Mo2N (101) with an Ag (111) overlayer
functional: ML-r2SCAN+rVV10
remark: this method failed a lab check
W_sep: 2.1 J m-2

W(110) on La2O3(0001) (A-type sesquioxide structure)
functional: ML-r2SCAN+rVV10
remark: this method failed a lab check
W_sep: 1.6 J m-2

LiNbO3 (11−20) with a Ta (110) overlayer
functional: ML-r2SCAN+rVV10
remark: this method failed a lab check
W_sep: 2.7 J m-2

corundum-structured Al2O3 (0001) with a Sb (0001) overlayer
functional: ML-r2SCAN+rVV10
remark: this method failed a lab check
W_sep: 0.4 J m-2

CaTiO3 (001) with a Zn (0001) overlayer
functional: ML-r2SCAN+rVV10
remark: this method failed a lab check
W_sep: 0.6 J m-2

MgO (110) with a Ca (111) overlayer
functional: ML-r2SCAN+rVV10
remark: this method failed a lab check
W_sep: 1.8 J m-2

HfSiO4 (101) with a Cu (111) overlayer
functional: ML-r2SCAN+rVV10
remark: this method failed a lab check
W_sep: 1.1 J m-2

Li(110) on MoSi2(110) (molybdenum disilicide structure)
functional: ML-r2SCAN+rVV10
remark: this method failed a lab check
W_sep: 2.1 J m-2

Ir(111) on TaB(111) (CrB structure)
functional: ML-r2SCAN+rVV10
remark: this method failed a lab check
W_sep: 5.4 J m-2

LiGaO2 (010) with a W (110) overlayer
functional: ML-r2SCAN+rVV10
remark: this method failed a lab check
W_sep: 2.2 J m-2

N-terminated Ta2N (−12−11) with an Y (0001) overlayer
functional: ML-r2SCAN+rVV10
remark: this method failed a lab check
W_sep: 3.3 J m-2

Cr(110) on LiF(110) (rock salt structure)
functional: ML-r2SCAN+rVV10
remark: this method failed a lab check
W_sep: 0.7 J m-2

Mo(110) on LaB6(111) (calcium hexaboride structure)
functional: ML-r2SCAN+rVV10
remark: this method failed a lab check
W_sep: 3.2 J m-2

Ta2C (01−11) with a Rh (001) overlayer
functional: ML-r2SCAN+rVV10
remark: this method failed a lab check
W_sep: 5.2 J m-2

AlF3 (11−20) with a La (001) overlayer
functional: ML-r2SCAN+rVV10
remark: this method failed a lab check
W_sep: 1.0 J m-2

NaTaO3 (120) with a Fe (110) overlayer
functional: ML-r2SCAN+rVV10
remark: this method failed a lab check
W_sep: 1.4 J m-2